Machine-learning estimates, not calculations

{"compound": "CsAu(110) with a hexagonal Co(10-10) overlayer", "method": "ML-estimated r2SCAN+rVV10", "remark": "this method failed a lab check: work of separation", "separation work [J/m²]": 1.2}
{"compound": "TlCl(100) with a TiC(100) overlayer", "method": "ML-estimated r2SCAN+rVV10", "remark": "this method failed a lab check: work of separation", "separation work [J/m²]": 0.3}
{"compound": "V3B4(001) with a ThSe(100) overlayer", "method": "ML-estimated r2SCAN+rVV10", "separation work [J/m²]": 2.5}
{"compound": "P63/mmc AlTi4N3(0001) on Fm-3m PbSe(111)", "method": "ML-estimated r2SCAN+rVV10", "remark": "this method failed a lab check: work of separation", "separation work [J/m²]": 2.5}
{"compound": "Ti2GaN(0001) with a PtCoO2(11-20) overlayer", "method": "ML-estimated r2SCAN+rVV10", "separation work [J/m²]": 4.8}
{"compound": "HfTe3(001) with an Y2BiO2(001) overlayer", "method": "ML-estimated r2SCAN+rVV10", "separation work [J/m²]": 2.2}
{"compound": "TiW(111) [bcc (111)] with a Mo3Ge(111) overlayer", "method": "ML-estimated r2SCAN+rVV10", "separation work [J/m²]": 4.7}
{"compound": "Ac2O3(0001) with a WC(10-10) overlayer", "method": "ML-estimated r2SCAN+rVV10", "remark": "this method failed a lab check: work of separation", "separation work [J/m²]": 1.9}
{"compound": "CuScS2(11-20) with a TbTe(100) overlayer", "method": "ML-estimated r2SCAN+rVV10", "remark": "this method failed a lab check: work of separation", "separation work [J/m²]": 1.1}
{"compound": "ScPtSb(100) with a Cu(100) overlayer", "method": "ML-estimated r2SCAN+rVV10", "remark": "this method failed a lab check: work of separation", "separation work [J/m²]": 2.1}
{"compound": "Cmcm HfSi2(021) on Pnma BiCuS2(001)", "method": "ML-estimated r2SCAN+rVV10", "remark": "this method failed a lab check: work of separation", "separation work [J/m²]": 1.1}
{"compound": "NbBO4(110) with a Ti(10-10) overlayer", "method": "ML-estimated r2SCAN+rVV10", "remark": "this method failed a lab check: work of separation", "separation work [J/m²]": 3.7}
{"compound": "NaBr(110) with an YPt3(100) overlayer", "method": "ML-estimated r2SCAN+rVV10", "remark": "this method failed a lab check: work of separation", "separation work [J/m²]": 0.7}
{"compound": "Pm-3m ThRh3(111) on Pnma ScAlO3(110)", "method": "ML-estimated r2SCAN+rVV10", "remark": "this method failed a lab check: work of separation", "separation work [J/m²]": 1.6}
{"compound": "BiTaO4(010) with a Hf(0001) overlayer", "method": "ML-estimated r2SCAN+rVV10", "remark": "this method failed a lab check: work of separation", "separation work [J/m²]": 2.3}
{"compound": "TaSi2(0001) with an AlB2-type YSi2(11-20) overlayer", "method": "ML-estimated r2SCAN+rVV10", "separation work [J/m²]": 2.7}